Approximate values from a learned model for materials that may not exist (not simulated directly).

ML-r²SCAN+rVV10 predicts that a (001) slab of BaYCuS₃ in Cmcm has a γ_surf of 0.8 J/m^2.